sodium yttrium orthosilicate (P2_12_12) by ML-HSE06 => estimated Eg (with SOC) 6.43 eV